Rough figures, taken from calculations and perturbed at random

wurtzite GaN, 1NN complex of the N_i defect with a single B atom replacing Ga | approximate HSE06 | 0/-1 thermodynamic level below the CBM: 0.65 eV
alpha-Al2O3 in R-3c, C in place of one O atom paired with a vacancy on the O site | approximate HSE06 (remark: C_O–v_O(+6) can rearrange into a lower defect; the host may rearrange around C_O–v_O(+6); C_O–v_O(+6) may not be converged; C_O–v_O(+5) can rearrange into a lower defect; C_O–v_O(+5) may not be converged) | transition level below conduction band (+6/+5): 7.13 eV